Properties predicted by machine learning for possibly hypothetical materials (not calculations)

ML-r2SCAN+rVV10 run on rhombohedral SrCN2(01-12)/D88 Ti5Si3(10-11) interface (remark: this method failed a lab check) finished: work of separation = 1.48 J m⁻²
ML-r2SCAN+rVV10 run on Fm-3m BaTe(100) on P21/m ZrTe3(001) (remark: this method failed a lab check) finished: work of separation = 0.34 J m⁻²
ML-r2SCAN+rVV10 run on rock-salt MgO(100)/trigonal Rb2PtC2(10-10) interface (remark: this method failed a lab check) finished: work of separation = 0.21 J m⁻²
ML-r2SCAN+rVV10 run on ε-GaSe(0001)/orthorhombic BaNb2O6(021) interface (remark: this method failed a lab check) finished: work of separation = 0.24 J m⁻²
ML-r2SCAN+rVV10 run on hexagonal Si3N4(10-10)/tetragonal BaTiO3(100) interface (remark: this method failed a lab check) finished: work of separation = 2.33 J m⁻²
ML-r2SCAN+rVV10 run on C49 ZrSi2(010)/hexagonal InGaO3(0001) interface (remark: this method failed a lab check) finished: work of separation = 2.48 J m⁻²
ML-r2SCAN+rVV10 run on cubic Li2S(110)/tetragonal AlInP2(001) [zincblende (100)] interface (remark: this method failed a lab check) finished: work of separation = 0.78 J m⁻²
ML-r2SCAN+rVV10 run on α-W(110)/pyrochlore Ca2Nb2O7(110) interface (remark: this method failed a lab check) finished: work of separation = 1.25 J m⁻²
ML-r2SCAN+rVV10 run on trigonal AlPO4(10-10)/cubic CrN(100) interface (remark: this method failed a lab check) finished: work of separation = 0.88 J m⁻²
ML-r2SCAN+rVV10 run on C2/m MnPS3(001) on P-3m1 Ge2Sb2Te5(0001) (remark: this method failed a lab check) finished: work of separation = 0.26 J m⁻²
ML-r2SCAN+rVV10 run on tetragonal NbAs(001)/rhombohedral Bi2Te3(0001) interface (remark: this method failed a lab check) finished: work of separation = 2.23 J m⁻²
ML-r2SCAN+rVV10 run on cubic LaNi2(111)/TiO2(100) (P42/mnm) interface (remark: this method failed a lab check) finished: work of separation = 1.99 J m⁻²
ML-r2SCAN+rVV10 run on monoclinic Ni3Sn4(100)/hexagonal WSe2(0001) interface (remark: this method failed a lab check) finished: work of separation = 0.87 J m⁻²
ML-r2SCAN+rVV10 run on trigonal Nd2O2S(01-11)/fcc Pt(100) interface, lattice match 4 (remark: this method failed a lab check) finished: work of separation = 1.87 J m⁻²
ML-r2SCAN+rVV10 run on tetragonal CuAl2(211)/β-In2S3(001) interface (remark: this method failed a lab check) finished: work of separation = 1.09 J m⁻²
ML-r2SCAN+rVV10 run on orthorhombic AlGaN2(100) [wurtzite (11-20)]/cubic YSe(100) interface (remark: this method failed a lab check) finished: work of separation = 1.73 J m⁻²